- orthorhombic MgTi$_{2}$O$_{5}$ (magnesium dititanate) [Pnma, orthorhombic], (1 0 0) slab, from the bulk band edges: ML-r2SCAN meta-GGA valence band maximum below the vacuum level 7.1 eV
- tetragonal CsPbSn [I$\bar{4}$2m, tetragonal], (1 0 1) slab, from the bulk band edges: ML-r2SCAN meta-GGA valence band maximum below the vacuum level 2.5 eV
- monoclinic CaCdMg$_{3}$Te$_{5}$ [P2$_{1}$, monoclinic], (1 0 0) slab, from the bulk band edges: ML-HSE06 hybrid DFT valence band maximum below the vacuum level 6.3 eV
- monoclinic ordered Ba$_{2.25}$Sr$_{0.75}$Ga$_{2}$As$_{4}$ [C2, monoclinic], (0 0 1) slab, from the bulk band edges: ML-r²SCAN+rVV10 valence band maximum below the vacuum level 3.4 eV
- Cs3BSe3 [P21/c], (001) surface, from the bulk band edges: ML-HSE06 hybrid DFT valence band maximum below the vacuum level 3.8 eV
- monoclinic CrF$_{7}$Sn [P2$_{1}$/c, monoclinic], (1 0 0) slab, from the bulk band edges: ML-r2SCAN meta-GGA valence band maximum below the vacuum level 9.5 eV
- monoclinic AgPbS$_{3}$Y [C2/m, monoclinic], (1 0 0) slab, from the bulk band edges: ML-r²SCAN+rVV10 valence band maximum below the vacuum level 4.6 eV
- CaTi2O5 [C2/c], (10-1) surface, from the bulk band edges: ML-r2SCAN meta-GGA valence band maximum below the vacuum level 7.2 eV
- orthorhombic CaV$_{2}$O$_{6}$ (calcium metavanadate) [Pmn2$_{1}$, orthorhombic], (0 1 0) slab, from the bulk band edges: ML-r2SCAN meta-GGA valence band maximum below the vacuum level 8.2 eV
- CsSbSe2 [P21/c], (100) surface, from the bulk band edges: ML-HSE06 hybrid DFT valence band maximum below the vacuum level 4.7 eV
- chalcopyrite Ga$_{0.5}$Al$_{0.5}$P, (2 1 1) slab, from the bulk band edges: ML-HSE06 hybrid DFT valence band maximum below the vacuum level 5.9 eV
- orthorhombic Al$_{5}$NaO$_{12}$Ti$_{2}$ [Pbam, orthorhombic], (0 1 0) slab, from the bulk band edges: ML-r2SCAN meta-GGA valence band maximum below the vacuum level 6.1 eV
- orthorhombic Fr$_{2}$MgTe$_{2}$ [Ibam, orthorhombic], (1 0 0) slab, from the bulk band edges: ML-r²SCAN+rVV10 valence band maximum below the vacuum level 3.7 eV
- orthorhombic ordered Rb$_{0.5}$Na$_{0.5}$Br [Cmcm, orthorhombic], (0 2 1) slab, from the bulk band edges: ML-HSE06 hybrid DFT valence band maximum below the vacuum level 6.5 eV
- cubic B$_{2}$GeO$_{8}$Tm$_{2}$ [F$\bar{4}$3m, cubic], (1 1 0) slab, from the bulk band edges: ML-r2SCAN meta-GGA (remark: 4f levels left out) valence band maximum below the vacuum level 7.0 eV
- triclinic CoNb$_{2}$O$_{6}$ (cobalt(II) niobate) [P$\bar{1}$, triclinic], (0 1 0) slab, from the bulk band edges: ML-HSE06 hybrid DFT valence band maximum below the vacuum level 7.6 eV